# Neural-network predictions for known or invented materials (not simulated directly)

Formula  Space group  Functional  Result
La2TeO6  P321  ML-DFT (r2SCAN)  summed IR intensity ΣI_IR 7220 km/mol
PdInMnF<sub>6</sub>  I-42d, #122  ML-r2SCAN+U  phonon free energy at 298 K 3 meV/atom
Y$_{18}$MnMo$_5$O$_{36}$  P$\bar{3}$, No. 147  ML-r2SCAN+U  total magnetic moment per atom 0.07 μB/atom
ZnCuScGe  P4/nmm, #129  ML-DFT (r2SCAN)  R(633 nm) 54 %
Th<sub>3</sub>Be<sub>2</sub>GaBRh<sub>10</sub>  R-3m, #166  ML-DFT (r2SCAN)  L* (CIELAB colour) 79
Ti4SiC3  R-3m  ML-DFT (r2SCAN)  stiffness coefficient c<sub>13</sub> 109 GPa
Cu<sub>3</sub>IrCa<sub>2</sub>Ge<sub>4</sub>  P-4m2, #115  ML-DFT (r2SCAN)  stiffness coefficient c<sub>13</sub> 83 GPa
Ti2(GeN2)N2  P-3m1  ML-r2SCAN+rVV10  predicted E<sub>g</sub>^dir 1.1 eV
Pd<sub>14</sub>Ni<sub>7</sub>Cu<sub>2</sub>Zn  P2<sub>1</sub>, #4  ML-DFT (r2SCAN)  L* (CIELAB colour) 85
In<sub>3</sub>RaS<sub>2</sub>O<sub>5</sub>F<sub>9</sub>  P-1, #2  ML-DFT (r2SCAN)  predicted volume deformation potential of the minimum direct band gap -2.5 eV
Au<sub>25</sub>Cu<sub>7</sub>ScHf<sub>4</sub>  P2/m, #10  ML-DFT (r2SCAN)  Im ε<sub>inter</sub> at ħω = 2 eV 17
CoCeH<sub>5</sub>  Immm, #71  ML-DFT (r2SCAN)  rms band velocity at the Fermi level 1.6 ×10⁵ m/s